Surrogate-model predictions.

Formula; Functional; Remark; Formation energy [eV atom⁻¹]
amorphous Ti0.51Mg0.24Bi0.19Zr0.06O1.665; ML-r2SCAN+rVV10; a learned potential made the glass; -2.9
amorphous Bi84Zr8Lu5Si3 oxide; ML-r2SCAN+rVV10; a learned potential made the glass; -1.7
amorphous Si91N9 at 2.439 g/cm³; ML-r2SCAN+rVV10; a learned potential made the glass; 0.1
amorphous Ge27In12Se61; ML-r2SCAN+rVV10; a learned potential made the glass; -0.3
amorphous Si0.55Sn0.24Al0.21OxNy (N/(N+O) = 0.05); ML-r2SCAN+rVV10; a learned potential made the glass; -2.6
amorphous Ge11Pb9Se80; ML-r2SCAN+rVV10; a learned potential made the glass; -0.1
amorphous La0.31Hf0.25In0.23Nb0.21O1.835; ML-r2SCAN+rVV10; a learned potential made the glass; -3.2
amorphous P4Se96; ML-r2SCAN+rVV10; a learned potential made the glass; 0.1
amorphous Nb0.79Si0.21O2.395; ML-r2SCAN+rVV10; a learned potential made the glass; -2.9
amorphous Pd56Ti44 oxynitride with 46% N; ML-r2SCAN+rVV10; a learned potential made the glass; -1.4
amorphous C70N11O4Si15 (density 3.003 g/cm³); ML-r2SCAN+rVV10; a learned potential made the glass; 0.2
amorphous B9Fe68Si7Zn16; ML-DFT-r2SCAN; a learned potential made the glass; 0.0
amorphous B38O40Si22 (density 2.527 g/cm³); ML-r2SCAN+rVV10; a learned potential made the glass; -1.1
amorphous Sr0.69Ti0.25P0.06O1.34; ML-r2SCAN+rVV10; a learned potential made the glass; -3.2
amorphous Co75Hf9Zr16; ML-DFT-r2SCAN; a learned potential made the glass; -0.1
amorphous Ga24S76; ML-r2SCAN+rVV10; a learned potential made the glass; -0.3
amorphous As78Zr22; ML-r2SCAN+rVV10; a learned potential made the glass; -0.5
amorphous Ca43Hf47W10; ML-DFT-r2SCAN; a learned potential made the glass; 0.3
amorphous B7Co69Zr24; ML-DFT-r2SCAN; a learned potential made the glass; -0.1
amorphous Nb0.51Bi0.49O2.01; ML-r2SCAN+rVV10; a learned potential made the glass; -2.3
amorphous Ge36Te29Se35; ML-r2SCAN+rVV10; a learned potential made the glass; -0.1
amorphous Si67B33 oxynitride with 13% N; ML-r2SCAN+rVV10; a learned potential made the glass; -2.5
amorphous H57N8Ti35 (density 2.359 g/cm³); ML-r2SCAN+rVV10; a learned potential made the glass; -0.5
amorphous Ge22Sb6Te72; ML-r2SCAN+rVV10; a learned potential made the glass; 0.1